Surrogate-model predictions

film of cesium zirconium chloride (100) on magnesium silicon nitride (010) | ML-predicted r2SCAN+rVV10 | W_sep 0.3 J m-2
film of titanium aluminum carbide 312 (0001) on Zr5Ge3(0001) | ML-predicted r2SCAN+rVV10 | W_sep 3.69 J m-2
P63/mcm Y5Ge3(0001) on Cmcm DyCl3(010) | ML-predicted r2SCAN+rVV10 (remark: this method failed a lab check: work of separation) | W_sep 1.48 J m-2
film of cubic copper(I) iodide (110) on palladium diselenide (001) | ML-predicted r2SCAN+rVV10 | W_sep 0.22 J m-2
film of Ti2GaN(0001) on lanthanum niobate (110) | ML-predicted r2SCAN+rVV10 (remark: this method failed a lab check: work of separation) | W_sep 1.21 J m-2
film of SrPd2(110) on zirconium diboride (10-11) | ML-predicted r2SCAN+rVV10 | W_sep 2.83 J m-2
film of Co2MnSn(100) on VTc(110) | ML-predicted r2SCAN+rVV10 | W_sep 4.82 J m-2
film of titanium aluminide (101) on CrB-structured yttrium monosilicide (010) | ML-predicted r2SCAN+rVV10 (remark: this method has passed no lab check, and failed one on pairs that react) | W_sep 2.04 J m-2
P42/mnm TaO2(110) on C2/m MgV2O6(10-1) | ML-predicted r2SCAN+rVV10 (remark: this method failed a lab check: work of separation) | W_sep 1.5 J m-2
film of tantalum triselenide (10-1) on cadmium(0001) | ML-predicted r2SCAN+rVV10 | W_sep 0.4 J m-2
P-3m1 Ta2C(10-10) on C2/c CaGa4O7(100) | ML-predicted r2SCAN+rVV10 (remark: this method failed a lab check: work of separation) | W_sep 3.26 J m-2
film of diniobium carbide (201) on RbNdO2(0001) | ML-predicted r2SCAN+rVV10 (remark: this method failed a lab check: work of separation) | W_sep 0.53 J m-2
film of silicon ditelluride (10-10) on dititanium oxide (01-11) | ML-predicted r2SCAN+rVV10 | W_sep 2.01 J m-2
film of cubic lanthanum(100) on indium(001) | ML-predicted r2SCAN+rVV10 | W_sep 1.99 J m-2
film of yttrium monosilicide (111) on hexagonal molybdenum disulfide (0001) | ML-predicted r2SCAN+rVV10 (remark: this method failed a lab check: work of separation) | W_sep 0.69 J m-2
film of copper gallium sulfide (101) on barium hexafluorosilicate (11-20) | ML-predicted r2SCAN+rVV10 | W_sep 0.25 J m-2
film of tantalum triselenide (001) on zinc selenide (110) | ML-predicted r2SCAN+rVV10 (remark: this method failed a lab check: work of separation) | W_sep 0.28 J m-2
film of barium(110) on MoSi-terminated A15-structured trimolybdenum silicide (001) | ML-predicted r2SCAN+rVV10 (remark: this method has passed no lab check, and failed one on pairs that react) | W_sep 2.03 J m-2
film of calcium(111) on copper(110) | ML-predicted r2SCAN+rVV10 | W_sep 2.49 J m-2
P21/c Pd7Se2(001) on Fm-3m MnSe(100) | ML-predicted r2SCAN+rVV10 (remark: this method failed a lab check: work of separation) | W_sep 1.46 J m-2
Im-3m V(100) on I41md NbP(001) | ML-predicted r2SCAN+rVV10 | W_sep 4.58 J m-2
film of ruthenium dioxide (110) on cadmium telluride (100) | ML-predicted r2SCAN+rVV10 (remark: this method failed a lab check: work of separation) | W_sep 0.86 J m-2
film of NbIr(101) on dimolybdenum boride (101) | ML-predicted r2SCAN+rVV10 | W_sep 4.7 J m-2
film of MgCu2(111) on tantalum disilicide (0001) | ML-predicted r2SCAN+rVV10 | W_sep 4.21 J m-2